amorphous Si0.59La0.29Mg0.12O1.58N0.1
functional: ML-r²SCAN+rVV10
remark: a learned potential made the glass
Young's modulus: 83 GPa

Sb2As2Se3S3 (P2_1/c)
functional: ML-r²SCAN+rVV10
mean lattice thermal conductivity with one isotope of each element at 300 K by the Boltzmann equation in r2SCAN: 1.1 W/(m K)

crystalline Ba3Ti/amorphous HfO2 gate stack
functional: ML-r2SCAN
remark: a learned potential made the glass
unrelaxed work of separation: 2.8 J/m²

La5Pt2Sn (I4/mcm)
functional: ML-r2SCAN
plasma frequency: 2.1 eV

K5In3Ga2Te6O4 (P-1)
functional: ML-r²SCAN+rVV10
electron effective mass: 0.4 m_e

amorphous Zr68N32 (at.%)
functional: ML-r2SCAN
remark: a learned potential made the glass
density: 6.5 g/cm³

Hf5Fe4Ir (P4/mmm)
functional: ML-r2SCAN
plasma frequency: 3.3 eV

orthorhombic strontium hafnate (Pnma), (001) surface plane
functional: ML-r²SCAN+rVV10
ionization potential: 5.9 eV

Y6SnAs2P3 (C2/m)
functional: ML-r2SCAN
formation energy: -1.6 eV/atom

Na3CaMnN3 (R-3), (21-34) surface, from the bulk band edges
functional: ML-r2SCAN
ionization potential: 2.4 eV

LaGe on BP(110)
functional: ML-r²SCAN with HSE06 band edges
remark: this method failed a lab check
electron barrier: 1.4 eV

P21/c La2Si2O7(011) on P-3m1 SrMg2As2(10-11)
functional: ML-r²SCAN+rVV10 with HSE06 band edges
valence offset (film less substrate): -3.5 eV

amorphous Ge19Si31Se50 (at.%)
functional: ML-r²SCAN+rVV10
remark: a learned potential made the glass
formation energy: -0.2 eV/atom

CdSn4WO10 (P-4n2)
functional: ML-r2SCAN
static dielectric constant: 21

YGeSe (R-3m), V_Y (q = 0) defect, yttrium chemical potential at its upper limit
functional: ML-r²SCAN+rVV10
formation energy: 5.7 eV

C26H32N6NiO8 (Pmna)
functional: ML-r²SCAN+rVV10
hole mass: 10 m_e

amorphous SiO2/HfO2 gate stack with 75% Dy–25% Li oxide dipole layer
functional: ML-r2SCAN
remark: a learned potential made the glass; this method failed a lab check; the HfO2 is largely crystalline
threshold shift: -0.57 V

amorphous As78Ti22 oxide
functional: an ML model of a learned potential
density: 3.7 g/cm³

C6H8N2O (P2_1/c), P_C defect, growth conditions giving the lowest defect formation energy
functional: ML-r²SCAN with HSE06 band edges
remark: further charges may be stable
formation energy with Fermi level in mid gap: 2.2 eV

MnRh3 (Pm-3m), single Rh ↔ Mn site swap, charge: 0
functional: ML-r2SCAN
energy to exchange two nearby atoms: 0.4 eV

RbLu3F10 (Fm-3m)
functional: ML-r2SCAN
electronic permittivity: 2.3

La3PmSc4P6O27 (Pm)
functional: ML-HSE06
electronic permittivity: 3.1

amorphous Ga13Si13Te40Se34 (at.%)
functional: ML-r²SCAN+D3
remark: a learned potential made the glass
estimated gap without tail states: 1.2 eV

Mo3CoP4 (P6_3/mmc)
functional: ML-r2SCAN
plasma frequency: 3.4 eV

junction between β-Al0.75In0.5Ga0.75O3 and β-(AlxGa1−x)2O3 (x = 0.75) (substrate: β-Al0.5Ga1.5O3(−201))
functional: an ML model of a dielectric-dependent hybrid with spin–orbit coupling
remark: this method failed a lab check
hole barrier from the first layer into the second: 0.7 eV

Ca(111) bonded to corundum-structured Al2O3(0001)
functional: ML-r²SCAN+rVV10 with HSE06 band edges
electron barrier: 2.8 eV

La2Mn2O3Se2 (C2/m)
functional: ML-HSE06
estimated band gap: 2.8 eV

Lu2AgCuO4 (P-6m2)
functional: ML-HSE06
static dielectric constant: 10

amorphous (Y2O3)0.4(SiO2)0.571(Sc2O3)0.029
functional: ML-HSE06
remark: a learned potential made the glass
estimated gap with tail states: 5.6 eV

C12H9Cl3Br2Sn (P-1)
functional: ML-r²SCAN+rVV10
electron effective mass: 2.1 m_e

Cs2CoSe2 (Ibam)
functional: ML-r²SCAN+rVV10
estimated band gap: 1.5 eV

P21/c MoO2(010) on P-3m1 Sm2O2S(01-11)
functional: ML-r²SCAN+rVV10 with HSE06 band edges
remark: this method failed a lab check; 4f levels left out
electron barrier: 2.4 eV